# Approximate values from a learned model for materials that may not exist (not simulated directly)

Task: estimate the ML-DFT (r2SCAN) result for RbZn(HSeO3)2I (space group P2/c).
Answer: electron band mass 1.4 m0

Task: estimate the ML-r2SCAN+rVV10 result for CaBr2·4H2O (space group No. 2).
Answer: electron band mass 0.4 m0

Q: What does ML-DFT (r2SCAN) give for BaIrBiO6 (space group P1)?
A: The electron band mass is 6 m0.

Task: estimate the ML-r2SCAN+U result for NiV(BO3)2 (space group P-1).
Answer: electron band mass 10 m0

Q: What does ML-DFT (r2SCAN) give for Mg6Ti4N2O11 (space group No. 73)?
A: The electron band mass is 1.3 m0.

Q: What does ML-r2SCAN+rVV10 give for RbTlPaBr6 (space group No. 2)?
A: The electron band mass is 21 m0.

Q: What does ML-DFT (r2SCAN) give for TlHS2O6 (space group No. 2)?
A: The electron band mass is 1.4 m0.

Task: estimate the ML-r2SCAN+rVV10 result for SrAsSe3 (space group P21/c).
Answer: electron band mass 1.4 m0